These calculated values have been blurred a little, so none is exact.

Here the hole barrier from the lower sheet into the upper for WSeTe on WSi2N4 (remark: this method failed a lab check: barrier for holes) is given by approximate r²SCAN+rVV10 with HSE06 band edges as about -0.93 eV.
In the case of GeI2/MoS2 bilayer (remark: this method failed a lab check: barrier for holes), the hole barrier from the lower sheet into the upper from approximate r²SCAN+rVV10 with HSE06 band edges is 0.0 eV.
Property: hole barrier from the lower sheet into the upper; system: HfS2/MgAl2Se4 bilayer (remark: this method failed a lab check: barrier for holes); approximate r²SCAN+rVV10 with HSE06 band edges value: about 1.79 eV.
As for ZrSeS/SnS2 bilayer (remark: this method failed a lab check: barrier for holes), the hole barrier from the lower sheet into the upper with approximate r²SCAN+rVV10 with HSE06 band edges comes out at -1.30 eV.
The approximate r²SCAN+rVV10 with HSE06 band edges value of the hole barrier from the lower sheet into the upper for PtSTe/ZrSSe bilayer (remark: unreliable, as it has next to no gap; this method failed a lab check: barrier for holes) is about -0.9 eV.
The approximate r²SCAN+rVV10 with HSE06 band edges hole barrier from the lower sheet into the upper for BN/SnS bilayer (remark: this method failed a lab check: barrier for holes) is 1.8 eV.
Applied to MoSeS/MoSe2 bilayer (remark: this method failed a lab check: barrier for holes), approximate r²SCAN+rVV10 with HSE06 band edges gives the hole barrier from the lower sheet into the upper as about 0.64 eV.
With approximate r²SCAN+rVV10 with HSE06 band edges, the hole barrier from the lower sheet into the upper for In2Se3-tet/W0.5Mo0.5Te2 bilayer (remark: this method failed a lab check: barrier for holes) is 0.32 eV.
[approximate r²SCAN+rVV10 with HSE06 band edges] The hole barrier from the lower sheet into the upper for MoSeS/MoTe2 bilayer (remark: this method failed a lab check: barrier for holes) is 1.3 eV.
